Within ML-r²SCAN+U, triclinic Sr3TiTa2O9 (space group P-1, triclinic) is found to have a heat of formation of -3.35 eV per atom.